Learned estimates of DFT results for real and hypothetical materials (not first-principles results)

When tetragonal Ba2ZrO4(110) deposited on monoclinic ScAl3N4(010) [wurtzite (11-20)] is calculated with ML-r²SCAN+rVV10 with HSE06 band edges, the valence offset (film less substrate) is -0.87 eV.